Machine-learning estimates for possibly hypothetical materials (not simulated directly).

NaCu2AsS4 (I-42m), temperature: 300
functional: ML-r²SCAN
mean lattice thermal conductivity with one isotope of each element at 300 K by the Boltzmann equation in r2SCAN: 1.30 W/(m K)

SnTeS4 (C222_1), T = 300 K
functional: ML-r2SCAN+rVV10
isotopically pure lattice thermal conductivity: 2.15 W/(m K)

ErMoS3OF (P-1), T = 300 K
functional: ML-r²SCAN
isotopically pure lattice thermal conductivity: 4.2 W/(m K)

Mn3FeS4 (Pmn2_1), T = 300 K
functional: ML-r²SCAN
isotopically pure lattice thermal conductivity: 7.5 W/(m K)

LiCa4InAs4 (I4/mmm)
functional: ML-r²SCAN
mean lattice thermal conductivity with one isotope of each element at 300 K by the Boltzmann equation in r2SCAN: 1.93 W/(m K)

Y7InV8O32 (C2/m)
functional: ML-r²SCAN
mean lattice thermal conductivity with one isotope of each element at 300 K by the Boltzmann equation in r2SCAN: 3.7 W/(m K)

GdHS (P-6m2), temperature: 300
functional: ML-r²SCAN
mean lattice thermal conductivity with one isotope of each element at 300 K by the Boltzmann equation in r2SCAN: 24.1 W/(m K)

ordered SrTe0.25S0.75 (Cmc2_1), T = 300 K
functional: ML-r2SCAN+rVV10
isotopically pure lattice thermal conductivity: 3.04 W/(m K)

Fr6Ba5Se2O6 (Cmce)
functional: ML-r²SCAN
mean lattice thermal conductivity with one isotope of each element at 300 K by the Boltzmann equation in r2SCAN: 0.55 W/(m K)

AuAlO2 (P6_3/mmc)
functional: ML-r²SCAN
mean lattice thermal conductivity with one isotope of each element at 300 K by the Boltzmann equation in r2SCAN: 40 W/(m K)

Sr2Mn2Fe2Cl4O5 (P2/c), T = 300 K
functional: ML-r2SCAN+U
isotopically pure lattice thermal conductivity: 1.22 W/(m K)

ZnBeS2 (I-42d), T = 300 K
functional: ML-r²SCAN
isotopically pure lattice thermal conductivity: 21.9 W/(m K)